amorphous Fe72B22H6 at 2.196 g/cm³ was studied in ML-r2SCAN+rVV10 (remark: a learned potential made the glass), where its E equals 205 GPa.

Hf0.4Y0.23Al0.21Zr0.16O0.817N0.642 glass was studied in ML-r2SCAN+rVV10 (remark: a learned potential made the glass), where its E equals 143 GPa.

Within ML-r2SCAN+rVV10, Si0.93La0.07O0.73N0.823 glass (remark: a learned potential made the glass) is found to have an E of 156 GPa.

amorphous Ga63In37 oxide was studied in ML-r2SCAN+rVV10 (remark: a learned potential made the glass), where its E equals 114 GPa.

amorphous Ga6Se82S12 was studied in ML-r2SCAN+rVV10 (remark: a learned potential made the glass), where its E equals 13 GPa.

TiO1.263N0.491 glass was studied in ML-r2SCAN+rVV10 (remark: a learned potential made the glass), where its E equals 155 GPa.

(ZnO)0.714(Al2O3)0.099(WO3)0.154(GeO2)0.033 glass was studied in ML-r2SCAN+rVV10 (remark: a learned potential made the glass), where its E equals 85 GPa.

Within ML-r2SCAN+rVV10, amorphous Sn65Ti12S11Al12 oxide (remark: a learned potential made the glass) is found to have an E of 117 GPa.

Within ML-r²SCAN, glassy Ni62W15Ta7B16 (remark: a learned potential made the glass; the modulus is about 15% above a fully relaxed glass's) is found to have an E of 166 GPa.

Within ML-r2SCAN+rVV10, Ge38Se29S33 glass (remark: a learned potential made the glass) is found to have an E of 21 GPa.

Within ML-r²SCAN, glassy Ni87Ta13 (remark: a learned potential made the glass; the modulus is about 15% above a fully relaxed glass's) is found to have an E of 137 GPa.

Within ML-r2SCAN+rVV10, amorphous Si63B29Y8 oxynitride with 6% N (remark: a learned potential made the glass) is found to have an E of 60 GPa.

amorphous S58Ca42 oxynitride with 66% N was studied in ML-r2SCAN+rVV10 (remark: a learned potential made the glass), where its E equals 67 GPa.

Within ML-r2SCAN+rVV10, (SiO2)0.667(Na2O)0.227(In2O3)0.107 glass (remark: a learned potential made the glass) is found to have an E of 59 GPa.

Within ML-r²SCAN, glassy Zr53Cu47 (remark: a learned potential made the glass; the modulus is about 15% above a fully relaxed glass's) is found to have an E of 77 GPa.

Within ML-r2SCAN+rVV10, amorphous Sn82Ge18 oxide (remark: a learned potential made the glass) is found to have an E of 115 GPa.

Within ML-r²SCAN, glassy Zr82Ni18 (remark: a learned potential made the glass; the modulus is about 15% above a fully relaxed glass's) is found to have an E of 67 GPa.

Within ML-r2SCAN+rVV10, (ZrO2)0.424(HfO2)0.4(Al2O3)0.176 glass (remark: a learned potential made the glass) is found to have an E of 146 GPa.

Within ML-r2SCAN+rVV10, Zr0.79Sr0.17Sc0.04O1.316N0.329 glass (remark: a learned potential made the glass) is found to have an E of 120 GPa.

Pb17In12Ge13Te58 glass was studied in ML-r2SCAN+rVV10 (remark: a learned potential made the glass), where its E equals 24 GPa.

Within ML-r2SCAN+rVV10, amorphous In66Li23Co11 oxide (remark: a learned potential made the glass) is found to have an E of 100 GPa.

(In2O3)0.546(GeO2)0.319(Al2O3)0.134 glass was studied in ML-r2SCAN+rVV10 (remark: a learned potential made the glass), where its E equals 106 GPa.

In30Ge16Se18S36 glass was studied in ML-r2SCAN+rVV10 (remark: a learned potential made the glass), where its E equals 35 GPa.

Within ML-r2SCAN+rVV10, amorphous Zn37W32Ge31 oxide (remark: a learned potential made the glass) is found to have an E of 52 GPa.

(SiO2)0.598(Nb2O5)0.149(WO3)0.253 glass was studied in ML-r2SCAN+rVV10 (remark: a learned potential made the glass), where its E equals 48 GPa.

Within ML-r2SCAN+rVV10, amorphous Zr94Si6 oxide (remark: a learned potential made the glass) is found to have an E of 137 GPa.

Within ML-r2SCAN+rVV10, In33Te53Se14 glass (remark: a learned potential made the glass) is found to have an E of 26 GPa.

Zr0.38La0.34Hf0.28O0.732N0.732 glass was studied in ML-r2SCAN+rVV10 (remark: a learned potential made the glass), where its E equals 113 GPa.

Within ML-r2SCAN+rVV10, amorphous Ge13Sn21Se66 (remark: a learned potential made the glass) is found to have an E of 20 GPa.

Ga24Se76 glass was studied in ML-r2SCAN+rVV10 (remark: a learned potential made the glass), where its E equals 21 GPa.

Within ML-r2SCAN+rVV10, amorphous Hf56Co44 oxide (remark: a learned potential made the glass) is found to have an E of 131 GPa.

Within ML-r2SCAN+rVV10, amorphous C65Si23H12 at 2.249 g/cm³ (remark: a learned potential made the glass) is found to have an E of 175 GPa.